A fitted model's guesses for possibly hypothetical materials (not simulated directly)

Q: What does ML-r2SCAN+U give for O7Si2TiY [C2, no. 5]?
A: The bulk modulus K is 165 GPa.

Task: estimate the ML-r²SCAN result for B6MgV2 [R-3m, no. 166].
Answer: bulk modulus K 240 GPa